Output of a DFT surrogate for known or invented materials (not calculations):

With ML-r²SCAN, we obtain for TiNi3Pt4 (space group I4/mmm) a plasma frequency ω$_{p}$ of 3.69 eV. With ML-r²SCAN, we obtain for Cd$_{3}$LaGe (space group Cmme, orthorhombic) a plasma frequency ω$_{p}$ of 3.69 eV. Calculations on MnFe$_{4}$Al (space group F$\bar{4}$3m, cubic) with ML-r²SCAN yield a plasma frequency ω$_{p}$ of 4.37 eV. Calculations on La$_{2}$Al$_{2}$Zn$_{3}$SbPd$_{6}$Rh$_{2}$ (space group R3, rhombohedral) with ML-r²SCAN yield a plasma frequency ω$_{p}$ of 3.36 eV. With ML-r²SCAN, we obtain for SnLa$_{4}$C$_{2}$S (space group P$\bar{6}$m2, hexagonal) a plasma frequency ω$_{p}$ of 2.44 eV. With ML-r²SCAN, we obtain for Ga$_{3}$Ni$_{2}$Ce (space group P6/mmm, hexagonal) a plasma frequency ω$_{p}$ of 3.72 eV. With ML-r²SCAN, we obtain for Zr3CoIr (space group C2/m) a plasma frequency ω$_{p}$ of 2.56 eV. With ML-r²SCAN, we obtain for NbPtGa2 (space group P4/mmm) a plasma frequency ω$_{p}$ of 5.19 eV. With ML-r²SCAN, we obtain for LuTb$_{2}$La$_{2}$As (space group Pmm2, orthorhombic) a plasma frequency ω$_{p}$ of 2.32 eV. Calculations on Hf3Te4 (space group C2/m) with ML-r2SCAN+rVV10 yield a plasma frequency ω$_{p}$ of 2.34 eV. With ML-r²SCAN, we obtain for Rh$_{6}$NaSi$_{4}$ (space group P$\bar{6}$m2, hexagonal) a plasma frequency ω$_{p}$ of 3.26 eV. With ML-r²SCAN, we obtain for Ca3Si3Ge3Ir4 (space group P-3m1) a plasma frequency ω$_{p}$ of 4.48 eV. Calculations on Sr3Au2Al3 (space group Fd-3m) with ML-r²SCAN yield a plasma frequency ω$_{p}$ of 2.59 eV. With ML-r2SCAN+rVV10, we obtain for Zr$_{4}$CTe$_{5}$ (space group C2/m, monoclinic) a plasma frequency ω$_{p}$ of 2.52 eV. Calculations on NbOS (space group P3m1) with ML-r2SCAN+rVV10 yield a plasma frequency ω$_{p}$ of 3.69 eV. Calculations on Au$_{9}$PtAl$_{3}$Sc$_{16}$Mg$_{3}$ (space group R3m, rhombohedral) with ML-r²SCAN yield a plasma frequency ω$_{p}$ of 1.77 eV.